Estimated by a model fitted to DFT

Formula  Functional  Remark  Work of separation [J/m²]
fcc Au (110)/scheelite-type SrZnF4 (101) junction  ML-estimated r²SCAN+rVV10  this method failed a lab check: work of separation  0.62
α-MoB (001)/tetragonal SnO2 (100) junction  ML-estimated r²SCAN+rVV10  this method failed a lab check: work of separation  2.51
tetragonal Zr5Te4 (100)/orthorhombic Ta5B6 (010) junction  ML-estimated r²SCAN+rVV10  -  2.31
FeB-type ZrGe (110)/rhombohedral TiNb3O6 (10-11) junction  ML-estimated r²SCAN+rVV10  this method failed a lab check: work of separation  1.43
Cmcm TaB(010) on Pm-3m TbZn(100)  ML-estimated r²SCAN+rVV10  -  4.05
P21/m TaSe3(001) on R32 Ni3Se2(01-12)  ML-estimated r²SCAN+rVV10  -  0.4
L10 NbIr (110)/tetragonal CuInSe2 (110) junction  ML-estimated r²SCAN+rVV10  this method failed a lab check: work of separation  2.4
cubic ZrOS (110)/cubic Rb2Se (110) junction  ML-estimated r²SCAN+rVV10  -  1.04
tetragonal Ni3P (110)/tetragonal ZnGeP2 (110) junction  ML-estimated r²SCAN+rVV10  this method failed a lab check: work of separation  1.82
monoclinic LaNbO4 (010)/SiC (110) (F-43m) junction  ML-estimated r²SCAN+rVV10  -  1.57
Na (110)–fluorite-type CeO2 (111) interface  ML-estimated r²SCAN+rVV10  this method failed a lab check: a work of adhesion's change between two substrates  1.24
tetragonal Ti5Si4 (001)/monoclinic Pt3Si (110) junction  ML-estimated r²SCAN+rVV10  -  4.29
cubic HfC (100)/orthorhombic YGe (010) junction  ML-estimated r²SCAN+rVV10  -  1.66
cubic Cu3NbSe4 (110)/orthorhombic InGaN2 (100) [wurtzite (11-20)] junction  ML-estimated r²SCAN+rVV10  -  0.98
orthorhombic Ni2Ge (001)/hexagonal WB2 (0001) junction  ML-estimated r²SCAN+rVV10  -  4.98
cubic SrTl (110)/α-Pt2Si (101) junction  ML-estimated r²SCAN+rVV10  -  2.37
tetragonal CoSn2 (100)/fcc Al (100) junction  ML-estimated r²SCAN+rVV10  -  1.44
C15 YPt2 (111)/tetragonal Hf2Ge (112) junction  ML-estimated r²SCAN+rVV10  -  4.31
P63/m Nb3S4(10-10) on Fm-3m SrF2(111)  ML-estimated r²SCAN+rVV10  this method failed a lab check: work of separation  0.83
monoclinic NbSb2 (20-1)/cubic RuAl (111) junction  ML-estimated r²SCAN+rVV10  -  3.14
orthorhombic PtGe (001)/orthorhombic Hf3AlN (001) junction  ML-estimated r²SCAN+rVV10  -  3.17
orthorhombic K2Se3 (010)/cubic TlBr (100) junction  ML-estimated r²SCAN+rVV10  -  0.51
trigonal AlPO4 (10-10)/ferroelectric orthorhombic HfO2 (210) junction  ML-estimated r²SCAN+rVV10  -  1.72
hexagonal ZrB2 (0001)/cubic V3Si (111) junction  ML-estimated r²SCAN+rVV10  -  5.86